Surrogate-model predictions

crystal & space group & case & theory & remark & result \\
\hline
bixbyite In2O3 & Ia-3 & C on O's site next to interstitial O & ML-HSE06 hybrid DFT & shallow levels aren't counted & transition level ε(+4/+2) measured from the VBM 1.83 eV \\
Ge & - & Ag_Ge-Ga_Ge associate & estimated HSE06 hybrid DFT & - & binding energy Eb (neutral defects, isolated defects minus complex) 0.55 eV \\
Ir & - & diffusion of Ir-site Ga via Ir vacancies & ML-estimated r2SCAN meta-GGA & - & migration barrier 2.37 eV \\
GaSb & - & P_i diffusion, net charge 0 & surrogate HSE06 hybrid DFT & - & migration barrier 0.58 eV \\
cubic diamond (C) & - & Mg_C-F_i associate & ML-predicted HSE06 hybrid DFT & shallow levels aren't counted & transition level ε(-2/-3) measured from the VBM 4.91 eV \\
3C-SiC & F-43m & N_i diffusion, singly negative & surrogate HSE06 hybrid DFT & - & migration barrier 2.42 eV \\
ZnTe & - & P_Te-W_Zn associate & ML-estimated HSE06 hybrid DFT & shallow levels aren't counted & transition level ε(0/-1) measured from the VBM 1.31 eV \\
zinc blende Si0.5Ge0.5 & - & S_Ge-Sc_Si associate, atomically ordered alloy & ML-predicted HSE06 hybrid DFT & shallow levels aren't counted & transition level ε(0/-1) measured from the VBM 1.01 eV \\